Estimated by a model fitted to DFT

## wurtzite AlN, one As atom in place of a host N atom in the first coordination shell of a single Cd atom replacing Al
estimated HSE06 results
remark: shallow levels aren't counted
thermodynamic +4/+3 level above the valence band: 0.46 eV

## HfO2 (Pca21), complex of substitutional Al on the Hf sublattice and Sn on the Hf site
ML-estimated HSE06 results
remark: shallow levels aren't counted
+1/0 charge-state transition energy above the VBM: 0.61 eV